Task: estimate the ML-r2SCAN+rVV10 result for Al4SnSb2Se [I-42m].
Answer: highest zone-centre LO frequency 359 cm^-1

Q: What does ML-r2SCAN+rVV10 give for Ag2CdSiS4 [No. 121]?
A: The highest zone-centre LO frequency is 535 cm^-1.

Task: estimate the ML-DFT-r2SCAN result for Sr8RuSi2O14 [No. 5].
Answer: highest zone-centre LO frequency 990 cm^-1

Q: What does ML-r2SCAN+rVV10 give for ZnSb2Te4 [No. 148]?
A: The highest zone-centre LO frequency is 193 cm^-1.

Q: What does ML-DFT-r2SCAN give for HBaBO3 [No. 14]?
A: The highest zone-centre LO frequency is 2744 cm^-1.

Task: estimate the ML-DFT-r2SCAN result for KHSeO3 [P-1].
Answer: highest zone-centre LO frequency 3183 cm^-1

Q: What does ML-DFT-r2SCAN give for AlAsTe [No. 198]?
A: The highest zone-centre LO frequency is 311 cm^-1.

Task: estimate the ML-r2SCAN+rVV10 result for CsCu2IF2 [P21/m].
Answer: highest zone-centre LO frequency 422 cm^-1

Q: What does ML-r2SCAN+rVV10 give for CsUOSe2 [P21/m]?
A: The highest zone-centre LO frequency is 744 cm^-1.

Task: estimate the ML-r2SCAN+U result for ZnMnO2(OLi) [No. 36].
Answer: highest zone-centre LO frequency 727 cm^-1

Q: What does ML-DFT-r2SCAN give for PdSe2O7 [P21/c]?
A: The highest zone-centre LO frequency is 930 cm^-1.

Task: estimate the ML-r2SCAN+rVV10 result for Cs2Si2Se5 [C2/c].
Answer: highest zone-centre LO frequency 496 cm^-1

Q: What does ML-DFT-r2SCAN give for Ca3InAs3 [No. 215]?
A: The highest zone-centre LO frequency is 247 cm^-1.

Q: What does ML-DFT-r2SCAN give for Ac2Dy3BS9 [No. 11]?
A: The highest zone-centre LO frequency is 733 cm^-1.

Q: What does ML-DFT-r2SCAN give for K4PbO4 [P-1]?
A: The highest zone-centre LO frequency is 589 cm^-1.

Task: estimate the ML-DFT-r2SCAN result for Ca3(BO3)As [No. 194].
Answer: highest zone-centre LO frequency 1342 cm^-1

Task: estimate the ML-DFT-r2SCAN result for MgZn2P2 [No. 164].
Answer: highest zone-centre LO frequency 349 cm^-1

Q: What does ML-r2SCAN+rVV10 give for Ba3SnPoSe7O2 [No. 129]?
A: The highest zone-centre LO frequency is 538 cm^-1.

Task: estimate the ML-r2SCAN+U result for NaW(SO4)2 [No. 12].
Answer: highest zone-centre LO frequency 1313 cm^-1

Q: What does ML-DFT-r2SCAN give for VGePPbO8 [C2/c]?
A: The highest zone-centre LO frequency is 1106 cm^-1.

Task: estimate the ML-DFT-r2SCAN result for SnB4O7 (tin tetraborate) [No. 31].
Answer: highest zone-centre LO frequency 1318 cm^-1

Q: What does ML-DFT-r2SCAN give for KY2AgS4 [Cmcm]?
A: The highest zone-centre LO frequency is 332 cm^-1.

Q: What does ML-DFT-r2SCAN give for Ca6GeO8 [No. 167]?
A: The highest zone-centre LO frequency is 599 cm^-1.

Task: estimate the ML-r2SCAN+rVV10 result for Rb4OI2 [No. 139].
Answer: highest zone-centre LO frequency 298 cm^-1